Calculated results with some random noise added

approximate HSE06 gives Al on Hf's site next to Sr on Hf's site in monoclinic HfO2 (space group P21/c) (remark: the host may rearrange around Al_Hf–Sr_Hf(-1)) an ε(-/3-) − E_v of 2.04 eV.